cubic CdS(110)/ZnCr$_{2}$O$_{4}$(100) interface by ML-r2SCAN+rVV10 (remark: this method failed a lab check) -> work of separation 1.41 J/m²
Pnma ScAlO3(001) on I4/mmm BaO2(110), fit 2 by ML-r2SCAN+rVV10 (remark: this method failed a lab check) -> work of separation 0.92 J/m²
Immm Ti3B4(001) on Pm-3m LaPd3(100) by ML-r2SCAN+rVV10 (remark: this method failed a lab check) -> work of separation 3.75 J/m²
YP(100)/Cu$_{3}$TaTe$_{4}$(110) interface by ML-r2SCAN+rVV10 (remark: this method failed a lab check) -> work of separation 0.77 J/m²
CuAlTe$_{2}$(110)/Sr$_{2}$TiO$_{4}$(110) interface by ML-r2SCAN+rVV10 (remark: this method failed a lab check) -> work of separation 1.09 J/m²
Ag$_{2}$GeS$_{3}$(100)/FeSe$_{2}$(010) interface by ML-r2SCAN+rVV10 (remark: this method failed a lab check) -> work of separation 0.47 J/m²
YI$_{3}$(0001)/HfS$_{2}$(0001) interface by ML-r2SCAN+rVV10 (remark: this method failed a lab check) -> work of separation 0.20 J/m²
SrSe(100)/HoNiSb(110) interface by ML-r2SCAN+rVV10 (remark: this method failed a lab check) -> work of separation 0.86 J/m²
cubic CdS(111)A/BAs(100) interface, coincidence cell 2 by ML-r2SCAN+rVV10 (remark: this method failed a lab check) -> work of separation 1.85 J/m²
Y$_{5}$Si$_{3}$(0001)/InP(100) interface by ML-r2SCAN+rVV10 (remark: this method failed a lab check) -> work of separation 2.67 J/m²
Pd$_{2}$Si(0001)/Ti$_{3}$InN(100) interface by ML-r2SCAN+rVV10 (remark: this method failed a lab check) -> work of separation 3.34 J/m²
cubic ZnS(111)A/Si(111) interface by ML-r2SCAN+rVV10 (remark: this method failed a lab check) -> work of separation 1.80 J/m²